Surrogate-model predictions:

| Crystal | Space group | Case | Theory | Remark | Transition level above valence band (0/-1) [eV] |
|---|---|---|---|---|---|
| Ca₈B₅N₁₀I | Imma, orthorhombic | I vacancy | ML-HSE06 | further charges may be stable | 3.63 |
| Hf₂ON₂ | I4/mmm, tetragonal | Fe-for-Hf substitution | ML-r2SCAN with HSE06 band edges | further charges may be stable | 1.22 |
| RuC₄O₄ | Ibam, orthorhombic | O vacancy | ML-r2SCAN+rVV10 with HSE06 band edges | further charges may be stable | 1.02 |
| CdGeP2 | I-42d | P on Ge's site | ML-r2SCAN with HSE06 band edges | further charges may be stable | 1.59 |
| cubic Lu₂O₃ | - | Br-for-O substitution | ML-DD-RSH-CAM | further charges may be stable | 6.45 |
| Na3SbO3 | I-43m | N on O's site | ML-HSE06 | further charges may be stable | 2.02 |
| inverse spinel MgGa₂O₄ | P4₁22, tetragonal | Mg on the Ga site | ML-r2SCAN with HSE06 band edges | further charges may be stable | 1.32 |
| Zn2P2S6 | C2/m | N on S's site | ML-HSE06 | further charges may be stable | 0.46 |
| Cd2Si2AsP3 | C2 | Cd vacancy | ML-HSE06 | further charges may be stable | 0.25 |
| TlSrInO4 | P21/m | Li on Sr's site | ML-r2SCAN with HSE06 band edges | further charges may be stable | 0.86 |
| MgGeP2 | I-42d | O on P's site | ML-r2SCAN with HSE06 band edges | further charges may be stable | 1.16 |
| calcium zirconium oxide (Ca₂ZrO₄) | Pnma, orthorhombic | Al-for-Zr substitution | ML-HSE06 | further charges may be stable | 1.20 |
| HgCd3Te4 | I-42m | Li on Hg's site | ML-HSE06 | further charges may be stable | 0.03 |
| LaSiAsO₅ | P1, triclinic | As on the Si site | ML-r2SCAN with HSE06 band edges | further charges may be stable | 2.80 |
| C4H12N2O9SU | C2/m | H on S's site | ML-HSE06 | further charges may be stable | 2.59 |
| copper indium gallium sulfide (Cu₂InGaS₄) | I-4, tetragonal | N-for-S substitution | ML-r2SCAN with HSE06 band edges | further charges may be stable | 0.54 |